Surrogate-model predictions

| compound | system | functional | long-range migration barrier [eV] |
|---|---|---|---|
| LiTaO3 | diffusing Br interstitials [-1], rhombohedral | ML-estimated r2SCAN | 1.06 |